Learned estimates of DFT results for known or invented materials (not first-principles results).

Calculations on orthorhombic W₆VRh₅ [Immm] with ML-DFT (r2SCAN) yield an unscreened Drude plasma frequency ħω_p of 6.21 eV.